Surrogate-model predictions

We ran surrogate r2SCAN+rVV10 on hexagonal AlN(11-20) covered by rhombohedral ZnPdF6(01-12) and found that its separation work is 2.69 J m⁻². When tetragonal TaO2(101) covered by cubic Co(111) is calculated with surrogate r2SCAN+rVV10, the separation work is 2.78 J m⁻². When cubic Cr(110) covered by monoclinic TaAs2(20-1) is calculated with surrogate r2SCAN+rVV10, the separation work is 3.24 J m⁻². We ran surrogate r2SCAN+rVV10 on cubic InP(111)B covered by orthorhombic PtSi(101) (remark: this method failed a lab check: work of separation) and found that its separation work is 1.71 J m⁻². We ran surrogate r2SCAN+rVV10 on F-43m InAs(110) on P-43n Ag3PO4(110) and found that its separation work is 0.97 J m⁻². We ran surrogate r2SCAN+rVV10 on orthorhombic SrZnO2(001) covered by cubic YPt3(110) (remark: this method failed a lab check: work of separation) and found that its separation work is 2.19 J m⁻². When orthorhombic ZrO2(100) covered by orthorhombic Ni2Ge(001) is calculated with surrogate r2SCAN+rVV10 (remark: this method failed a lab check: work of separation), the separation work is 1.52 J m⁻². When hexagonal Tc(10-11) covered by cubic Pd3Sn(111) is calculated with surrogate r2SCAN+rVV10, the separation work is 4.28 J m⁻². We ran surrogate r2SCAN+rVV10 on Pnma Co2Si(100) on Pm-3n V3Sb(110) and found that its separation work is 5.93 J m⁻². When Au(001) on top of NbB(111) is calculated with surrogate r2SCAN+rVV10 (remark: this method has passed no lab check, and failed one on pairs that react), the ideal work of separation (W_sep) is 3.32 J m⁻². We ran surrogate r2SCAN+rVV10 on rhombohedral PtCoO2(01-12) covered by orthorhombic W2C(101) and found that its separation work is 3.3 J m⁻². When monoclinic ZrS3(001) covered by orthorhombic Ti6Ge5(110) is calculated with surrogate r2SCAN+rVV10 (remark: this method failed a lab check: work of separation), the separation work is 2.05 J m⁻².